# ML estimates for possibly hypothetical materials

| Formula | Functional | Remark | Work of separation [J/m²] |
|---|---|---|---|
| Nb (110) deposited on ζ-Fe2N-type Mo2C (111) | ML-r²SCAN+rVV10 | this method failed a lab check | 4.32 |
| Ce(001) on C-ended WC(0001) (tungsten carbide structure) | ML-r²SCAN+rVV10 | this method failed a lab check | 5.73 |